hexagonal Mg(10-11)/monoclinic HgCdO2(100) junction
functional: ML-r2SCAN+rVV10
remark: this method failed a lab check
work of separation: 3.47 J/m²